| crystal | symmetry | case | theory | remark | result |
|---|---|---|---|---|---|
| a-ZnO–Ta2O5–Y2O3–La2O3 (58.2 mol% ZnO, 21.3 mol% Ta2O5, 11.3 mol% Y2O3, 9.2 mol% La2O3) | - | - | ML-DFT-r2SCAN | a learned potential made the glass | low-frequency dielectric constant 19.0 |
| amorphous As18Si19Se63 | - | - | ML-r2SCAN+D3 | a learned potential made the glass | formation energy per atom (ΔEf) -0.24 eV/atom |
| monoclinic Ag5Si2S7 | Cc | neutral Ag vacancy (V_Ag), silver chemical potential at its upper limit | ML-DFT-r2SCAN | - | formation enthalpy 0.87 eV |
| monoclinic Na3Cu2GdO6 | C2/m | - | ML-DFT-r2SCAN | - | effective mass of a hole (m*h) 3.4 mₑ |
| tetragonal Ca2BrClF2 | P4mm | - | ML-r2SCAN+rVV10 and HSE06 | - | electronic contribution to the dielectric constant 2.98 |
| MgBr2 | P-3m1 | - | ML-r2SCAN+rVV10 | - | lattice contribution to the thermal conductivity at room temperature (directional average, single isotope per element, r2SCAN + BTE) 4.8 W/(m K) |
| a-MgO–SiO2–Al2O3 (48.7 mol% MgO, 45.5 mol% SiO2, 5.8 mol% Al2O3) | - | - | ML-DFT-r2SCAN | a learned potential made the glass | formation energy per atom (ΔEf) -2.95 eV/atom |
| triclinic WP3S9 | P-1 | - | ML-DFT-r2SCAN | - | effective mass of a hole (m*h) 3.9 mₑ |
| hexagonal InGaS3 | P6_1 | - | ML-r2SCAN+rVV10 | without LO-TO splitting | highest Γ-point phonon frequency 385 cm^-1 |
| trigonal ordered Ba2La2ZnSb0.5P3.5 | P3 | (10-10) face | ML-r2SCAN+rVV10 | - | ionization potential (IP) 3.17 eV |
| a-Al2O3–SiO2–La2O3 (31.2 mol% Al2O3, 58.2 mol% SiO2, 10.6 mol% La2O3) | - | - | an ML model of a learned potential | - | dens. 3.19 g/cm^3 |
| trigonal Ca4TiAl4Ga2O15 | P3 | - | ML-DFT-HSE06 | - | electronic contribution to the dielectric constant 3.09 |
| triclinic ordered In0.25Ga1.75O3 | P-1 | F at the O position (F_O) | an ML model of the study of a defect (r2SCAN, against HSE06's band edges) | further charges may be stable | defect formation energy at mid-gap under the most favorable growth conditions -0.87 eV |
| hexagonal Ba3Ir(CN)3 | P6_3/m | N vacancy (V_N) | ML-DFT-HSE06 | further charges may be stable | trap level Et − Ev (0/+) 0.58 eV |
| film of Bi2MoO6(100) on Ga2AsP(100) [zincblende (110)] | - | - | ML-r2SCAN+rVV10 | this method failed a lab check | work of separation W_sep 0.95 J m-2 |
| film of VFeSb(110) on V3Sb(110) | - | - | ML-r2SCAN+rVV10 | this method failed a lab check | work of separation W_sep 4.92 J m-2 |
| tetragonal FeRh4CuPt2 | P4/mmm | - | ML-DFT-r2SCAN | - | plasma frequency ωp 4.73 eV |
| tetragonal Ni4Be2Au2Si | I4mm | (110) face | ML-DFT-r2SCAN | - | work function φ 5.01 eV |
| Cd(10-10)–monolayer GeS interface | - | - | ML-r2SCAN+rVV10 with HSE06 band edges | this method failed a lab check | n-type barrier height 0.84 eV |
| amorphous Si72Ca28 oxynitride with 50% N | - | - | ML-r2SCAN with HSE06's shift | a learned potential made the glass; this method failed a lab check | estimated Tauc band gap 5.07 eV |
| triclinic Sm3InTeS6F4 | P-1 | - | ML-r2SCAN+rVV10 | - | effective mass of a hole (m*h) 1.97 mₑ |
| monoclinic Y3O3(OH)Se | C2 | neutral O vacancy (V_O), oxygen chemical potential at its upper limit | ML-DFT-r2SCAN | - | formation enthalpy 5.52 eV |
| GaO1.29N0.14/4H-SiC interface | - | - | ML-r2SCAN with hybrid band edges | a learned potential made the glass; this method failed a lab check | electron injection barrier -1.13 eV |
| a-As25Se14S61 (at.%) | - | - | ML-r2SCAN+D3 | a learned potential made the glass | estimated bandgap without tail states 2.00 eV |